# ML estimates for possibly hypothetical materials (not calculations)

Compound & Symmetry & Case & Method & Migration energy barrier [eV] \\
\hline
PaCu$_3$Te$_4$ & #215 & copper vacancy (V$_\text{Cu}$) diffusion, ion charge: 2, path: the easiest & ML-HSE06 on a learned potential's paths & 0.79 \\